Within ML-DFT (r2SCAN), Hf3Pd on amorphous SiO2 (remark: a learned potential made the glass; this method failed a lab check) is found to have a Φ_m,eff of 3.78 eV.

the crystalline MoTaN2/a-Al2O3 interface was studied in ML-DFT (r2SCAN) (remark: a learned potential made the glass; this method failed a lab check), where its Φ_m,eff equals 4.86 eV.

Within ML-DFT (r2SCAN), Ni3Pt on amorphous ZrO2 (remark: a learned potential made the glass; this method failed a lab check) is found to have a Φ_m,eff of 4.55 eV.

the CrCd3/a-Al2O3 interface was studied in ML-DFT (r2SCAN) (remark: a learned potential made the glass; this method failed a lab check), where its Φ_m,eff equals 3.91 eV.

the crystalline HfWC2/a-ZrO2 interface, with 4.5 O/nm² at the interface was studied in ML-DFT (r2SCAN) (remark: a learned potential made the glass; this method failed a lab check), where its Φ_m,eff equals 3.74 eV.

the largely disordered CuHf/a-Al2O3 interface was studied in ML-DFT (r2SCAN) (remark: a learned potential made the glass; this method failed a lab check), where its Φ_m,eff equals 3.67 eV.

the SbTa/a-HfO2 interface was studied in ML-DFT (r2SCAN) (remark: a learned potential made the glass; this method failed a lab check), where its Φ_m,eff equals 4.56 eV.

Within ML-DFT (r2SCAN), the SbTa/a-SiO2 interface (remark: a learned potential made the glass; this method failed a lab check) is found to have a Φ_m,eff of 4.55 eV.

Within ML-DFT (r2SCAN), the crystalline HfVN2/a-HfO2 interface, with 7 O/nm² at the interface (remark: a learned potential made the glass; this method failed a lab check) is found to have a Φ_m,eff of 4.78 eV.

Within ML-DFT (r2SCAN), the crystalline Ca3HfN4/a-Al2O3 interface, with 4.5 O/nm² at the interface (remark: a learned potential made the glass; this method failed a lab check) is found to have a Φ_m,eff of 3.77 eV.

the Al3Ru/a-HfSiO4 interface was studied in ML-DFT (r2SCAN) (remark: a learned potential made the glass; this method failed a lab check), where its Φ_m,eff equals 3.94 eV.

the crystalline Ba3Ru/a-Al2O3 interface was studied in ML-DFT (r2SCAN) (remark: a learned potential made the glass; this method failed a lab check), where its Φ_m,eff equals 3.15 eV.

the Ag3Ba/a-Al2O3 interface was studied in ML-DFT (r2SCAN) (remark: a learned potential made the glass; this method failed a lab check), where its Φ_m,eff equals 3.32 eV.

the titanium trialuminide/a-HfSiO4 interface was studied in ML-DFT (r2SCAN) (remark: a learned potential made the glass; this method failed a lab check), where its Φ_m,eff equals 3.90 eV.

Within ML-DFT (r2SCAN), the Zn3Co/a-HfO2 interface, with 7 O/nm² at the interface (remark: a learned potential made the glass; this method failed a lab check) is found to have a Φ_m,eff of 4.56 eV.

Within ML-DFT (r2SCAN), the Mo3Fe/a-Al2O3 interface (remark: a learned potential made the glass; this method failed a lab check) is found to have a Φ_m,eff of 4.01 eV.

the AgSb/a-HfSiO4 interface was studied in ML-DFT (r2SCAN) (remark: a learned potential made the glass; this method failed a lab check), where its Φ_m,eff equals 4.51 eV.

TaCd on amorphous SiO2 was studied in ML-DFT (r2SCAN) (remark: a learned potential made the glass; this method failed a lab check), where its Φ_m,eff equals 3.79 eV.

the Pt3Y/a-Al2O3 interface, with 2 O/nm² at the interface was studied in ML-DFT (r2SCAN) (remark: a learned potential made the glass; this method failed a lab check), where its Φ_m,eff equals 4.85 eV.

Within ML-DFT (r2SCAN), Au3Al on amorphous Al2O3 with 7 O/nm² between them (remark: a learned potential made the glass; this method failed a lab check) is found to have a Φ_m,eff of 5.53 eV.

Pt3Ag on amorphous HfSiO4 with 4.5 O/nm² between them was studied in ML-DFT (r2SCAN) (remark: a learned potential made the glass; this method failed a lab check), where its Φ_m,eff equals 6.06 eV.

the BaHf/a-SiO2 interface was studied in ML-DFT (r2SCAN) (remark: a learned potential made the glass; this method failed a lab check), where its Φ_m,eff equals 2.79 eV.

Within ML-DFT (r2SCAN), the crystalline beryllium/a-ZrO2 interface (remark: a learned potential made the glass; this method failed a lab check) is found to have a Φ_m,eff of 3.92 eV.

the crystalline zirconium carbide/a-Al2O3 interface was studied in ML-DFT (r2SCAN) (remark: a learned potential made the glass; this method failed a lab check), where its Φ_m,eff equals 4.32 eV.

the Ni3Be/a-HfSiO4 interface was studied in ML-DFT (r2SCAN) (remark: a learned potential made the glass; this method failed a lab check), where its Φ_m,eff equals 4.53 eV.

Within ML-DFT (r2SCAN), AgHf on amorphous ZrO2 (remark: a learned potential made the glass; this method failed a lab check) is found to have a Φ_m,eff of 3.72 eV.

the Mo3Zn/a-ZrO2 interface was studied in ML-DFT (r2SCAN) (remark: a learned potential made the glass; this method failed a lab check), where its Φ_m,eff equals 4.02 eV.

Within ML-DFT (r2SCAN), the Nb3Cr/a-HfO2 interface (remark: a learned potential made the glass; this method failed a lab check) is found to have a Φ_m,eff of 3.73 eV.

AgSi on amorphous SiO2 was studied in ML-DFT (r2SCAN) (remark: a learned potential made the glass; this method failed a lab check), where its Φ_m,eff equals 4.08 eV.

Within ML-DFT (r2SCAN), the crystalline HfTiN2/a-SiO2 interface (remark: a learned potential made the glass; this method failed a lab check) is found to have a Φ_m,eff of 3.30 eV.

Within ML-DFT (r2SCAN), Ta3Mn on amorphous ZrO2 (remark: a learned potential made the glass; this method failed a lab check) is found to have a Φ_m,eff of 3.95 eV.

Within ML-DFT (r2SCAN), the iron/a-ZrO2 interface, with 7 O/nm² at the interface (remark: a learned potential made the glass; this method failed a lab check) is found to have a Φ_m,eff of 4.83 eV.